Surrogate-model predictions

surrogate HSE06 run on InGaZnO4 in P2/m, nearest-neighbour configuration of the N-on-O substitution and Al substituting for In, an ordered alloy (remark: shallow levels aren't counted) finished: 0/-1 level, VBM-referenced = 2.19 eV